Estimated by a model fitted to DFT

crystal	functional	work of separation [J/m2]
P42/mmc PtS(100) on R-3m RbTmS2(0001)	estimated r²SCAN+rVV10	0.78
Co2Si-type Ni2Ge (100)/pyrochlore Bi2Ir2O7 (100) interface	estimated r²SCAN+rVV10	2.07
trigonal Ge2Sb2Te5 (0001)/hexagonal CdSe (0001)B interface	estimated r²SCAN+rVV10	0.4
tetragonal MoSi2 (001)/rhombohedral Sb (0001) interface	estimated r²SCAN+rVV10	0.84